Within ML-HSE06, Pb2HgS2Cl2 (C2/m) is found to have a predicted Eg of 2.85 eV. Within ML-HSE06, Gd2Ti3Ge4 (No. 62) is found to have a predicted Eg of 0.00 eV. Within ML-HSE06, Cs8TeSe3 (No. 139) is found to have a predicted Eg of 2.50 eV. C22H18 (No. 7) was studied in ML-HSE06, where its predicted Eg equals 3.46 eV. Y3AlSe2 (No. 71) was studied in ML-HSE06, where its predicted Eg equals 0.00 eV. Within ML-HSE06, TlV3O8 (No. 13) is found to have a predicted Eg of 2.82 eV. Within ML-HSE06, SrCu2Ge2O7 (No. 62) is found to have a predicted Eg of 4.08 eV. Within ML-HSE06, RbCdCl3 (No. 221) is found to have a predicted Eg of 3.31 eV. Within ML-HSE06, Sc7ReW12O48 (No. 1) is found to have a predicted Eg of 1.97 eV. Within ML-HSE06, Mg8Ga2CuAu3 (R-3m) is found to have a predicted Eg of 0.00 eV. Within ML-HSE06, BaHf2SnS6 (No. 26) is found to have a predicted Eg of 1.57 eV. Within ML-DD-RSH-CAM with spin-orbit coupling, Mg3ZnY8S16 (No. 10) is found to have a predicted Eg of 2.85 eV. MgMn3Co6Ge3S19 (No. 146) was studied in ML-HSE06, where its predicted Eg equals 1.40 eV. SrCr2O5 (No. 15) was studied in ML-HSE06, where its predicted Eg equals 2.07 eV. Within ML-GW (G₀W₀@HSE06), ZnAlSnSb3 (No. 164) is found to have a predicted Eg of 0.22 eV. BaMo2PtO9 (No. 4) was studied in ML-GW (G₀W₀@HSE06), where its predicted Eg equals 3.57 eV.